Estimates, from a fitted model

Columns: ML-estimated C_12 [GPa]; ML-estimated hardness [GPa]; ML-estimated highest optical phonon frequency [cm^-1]; ML-estimated thermal conductivity λ [W m⁻¹ K⁻¹]
KYbO2 = 42, 5.0, 506, 4.29
Ba2NI = 26, 2.2, 345, 1.06
SrTa2CoF14 = 25, 2.8, 731, 1.07
AuP2 = 60, 5.2, 485, 2.69
Rb2GeCl6 (space group No. 225) = 9, 0.9, 342, 0.92
YCl3O12 = 22, 1.7, 1232, 2.20
Rb2AgBiCl6 = 21, 0.77, 276, 0.433
HgZn2 = 47, 0.61, 142, 60
K4Mo2PtO10 = 27, 2.8, 917, 1.40
Fe0.23Mn0.77 = 80, 5.0, 286, 12.0
Sr3CdGe2 = 19, 2.6, 185, 0.90
Ni0.95Co0.05 = 150, 1.3, 299, 126
TbTe4 = 16, 1.4, 166, 17.1
TlCdBiSe3 = 26, 0.8, 181, 0.391
RbCuF3 = 32, 2.3, 485, 2.03
K0.98Na0.02F = 14, 0.30, 215, 4.83